# Learned estimates of DFT results for known or invented materials

With ML-r2SCAN, quasi-harmonic to first order, we obtain for monoclinic Hf2Co21Re3B10 in Cm an average linear CTE at 300 K (r2SCAN) of 8.0 ppm/K.

With ML-DFT-r2SCAN, we obtain for CuMo16Au7 in C2 a direction-averaged coefficient of linear thermal expansion (CLTE) at 300 K of 8.3 ppm/K.

With ML-DFT-r2SCAN, we obtain for tetragonal In4Cu2GeIr5 in I-4m2 a direction-averaged coefficient of linear thermal expansion (CLTE) at 300 K of 9.6 ppm/K.

With ML-r2SCAN, quasi-harmonic to first order, we obtain for orthorhombic TiNb2In21Si3B6 in P212121 an average linear CTE at 300 K (r2SCAN) of 13.7 ppm/K.

With ML-DFT-r2SCAN, we obtain for CdIn2S4 in Fd-3m a direction-averaged coefficient of linear thermal expansion (CLTE) at 300 K of 7.9 ppm/K.

With ML-r2SCAN, quasi-harmonic to first order, we obtain for orthorhombic ZnSiAsP in I212121 an average linear CTE at 300 K (r2SCAN) of 5.9 ppm/K.

Calculations on tetragonal HfTa2TiNb5 in P4/mmm with ML-DFT-r2SCAN yield a direction-averaged coefficient of linear thermal expansion (CLTE) at 300 K of 7.4 ppm/K.

Calculations on trigonal Si3GeAsAu3 in P3 with ML-DFT-r2SCAN yield a direction-averaged coefficient of linear thermal expansion (CLTE) at 300 K of 8.4 ppm/K.